## Sn(100)/monolayer SnSe
ML-r²SCAN+rVV10 results
unrelaxed work of separation W_sep: 0.55 J/m²

## Cd(10-10)/monolayer SnSe2
ML-r²SCAN+rVV10 results
unrelaxed work of separation W_sep: 0.66 J/m²

## ZrTe2/monolayer HfSe2
ML-r²SCAN+rVV10 results
unrelaxed work of separation W_sep: 0.24 J/m²

## Tl(10-10)/monolayer PbI2
ML-r²SCAN+rVV10 results
unrelaxed work of separation W_sep: 0.25 J/m²

## monolayer MoSSe (Se side down) on NbS2
ML-r²SCAN+rVV10 results
unrelaxed work of separation W_sep: 0.36 J/m²

## Au(100)/monolayer WSe2
ML-r²SCAN+rVV10 results
unrelaxed work of separation W_sep: 0.70 J/m²

## HfTe2/monolayer PtSe2
ML-r²SCAN+rVV10 results
unrelaxed work of separation W_sep: 0.25 J/m²

## TaC(100)/monolayer SnO
ML-r²SCAN+rVV10 results
unrelaxed work of separation W_sep: 0.74 J/m²

## TiN(100)/monolayer MoSSe (S side down)
ML-r²SCAN+rVV10 results
unrelaxed work of separation W_sep: 0.82 J/m²

## monolayer phosphorene on Cd(0001)
ML-r²SCAN+rVV10 results
unrelaxed work of separation W_sep: 0.54 J/m²

## monolayer SnSe2 on CoSi2(111)
ML-r²SCAN+rVV10 results
unrelaxed work of separation W_sep: 1.18 J/m²

## monolayer SnSe2 on PdTe2
ML-r²SCAN+rVV10 results
unrelaxed work of separation W_sep: 0.29 J/m²